These calculated values have been blurred a little, so none is exact

- 4H-SiC, C vacancy and one Si atom in place of a host C atom side by side: approximate HSE06 (remark: Si_C–v_C(-2) can rearrange into a lower defect; Si_C–v_C can rearrange into a lower defect) energy of the -1/-2 transition above the valence band top 2.97 eV
- bixbyite In2O3 (Ia-3), C substituting for O: approximate HSE06 (remark: at or just beyond a band edge in HSE06) thermodynamic +2/-1 level above the valence band 2.95 eV
- o-HfO2 (Pca21), nearest-neighbor pair of a Sr_Hf substitution and lanthanum at a hafnium site: approximate HSE06 (remark: the host may rearrange around La_Hf–Sr_Hf(0)) transition level above valence band (0/-1) 0.65 eV
- α-Al2O3, C in place of one O atom next to Y on the Al site: approximate HSE06 (remark: the host may rearrange around C_O–Y_Al(+2)) thermodynamic +2/+1 level above the valence band 3.25 eV
- monoclinic ZrO2 (P21/c), N at a site normally held by O paired with the H_i defect at nearest-neighbour distance: approximate HSE06 transition level above valence band (+2/0) 1.38 eV
- B1 MgO, Ti atom occupying a Mg site beside Ga substituting for Mg: approximate HSE06 transition level above valence band (+2/+1) 4.29 eV
- quartz (SiO2) (P3221), nearest-neighbor pair of a S_O substitution and a N atom occupying an O site: approximate HSE06 location of ε(0/-1) above the valence band edge 3.83 eV
- β-Ga2O3, nearest-neighbor pair of the Ga vacancy and Zn in place of one Ga atom: approximate HSE06 (remark: Zn_Ga–v_Ga(+2) can rearrange into a lower defect; the host may rearrange around Zn_Ga–v_Ga(+2); Zn_Ga–v_Ga(+1) can rearrange into a lower defect; the host may rearrange around Zn_Ga–v_Ga(+1); Zn_Ga–v_Ga can rearrange into a lower defect) transition level above valence band (+2/+1) 0.59 eV
- 2H-WS2 (P63/mmc), H interstitial: approximate HSE06 0/-1 level, VBM-referenced 0.97 eV
- wurtzite GaN (P63mc), beryllium on the gallium site paired with the gallium vacancy: approximate HSE06 (remark: Be_Ga–v_Ga can rearrange into a lower defect) energy of the -1/-2 transition above the valence band top 1.26 eV